Surrogate-model predictions

compound, functional, remark, work of separation [J/m²]
antifluorite Na2Te(110) with a B2 TbZn(110) overlayer, ML-r2SCAN+rVV10, this method failed a lab check: work of separation, 1.02
orthorhombic Bi2GeO5(100) with a hexagonal MnAs(10-10) overlayer, ML-r2SCAN+rVV10, this method failed a lab check: work of separation, 1.31
orthorhombic BaB2Se6(001) with a cubic YPt3(100) overlayer, ML-r2SCAN+rVV10, this method failed a lab check: work of separation, 1.33
Fm-3m LaMg3(111) on Pm-3m TiIr3(111), ML-r2SCAN+rVV10, -, 3.54
orthorhombic Te2SO7(010) with a cubic HfC(100) overlayer, ML-r2SCAN+rVV10, this method failed a lab check: work of separation, 0.67
Pd(111) on TiC(110) (rock salt structure), ML-r2SCAN+rVV10, "this method has passed no lab check, and failed one on pairs that react", 4.36
orthorhombic AlInN2(100) [wurtzite (11-20)] with a tetragonal InGaP2(100) [zincblende (110)] overlayer, ML-r2SCAN+rVV10, -, 1.53
loellingite FeAs2(010) with a tetragonal HfH2(101) overlayer, ML-r2SCAN+rVV10, this method failed a lab check: work of separation, 2